Surrogate-model predictions

I4/mcm Co2B(211) on P63/mmc Cr2AlC(0001) by ML-predicted r²SCAN+rVV10 => ideal work of separation (W_sep) 5.5 J/m^2
YGe(001) grown on Li2Se(111) by ML-predicted r²SCAN+rVV10 (remark: this method failed a lab check: work of separation) => ideal work of separation (W_sep) 0.8 J/m^2
Pt2Si(100) grown on TiB(101) by ML-predicted r²SCAN+rVV10 => ideal work of separation (W_sep) 4.5 J/m^2
RbSmSe2(10-14) grown on cubic ZnS(110) by ML-predicted r²SCAN+rVV10 => ideal work of separation (W_sep) 0.4 J/m^2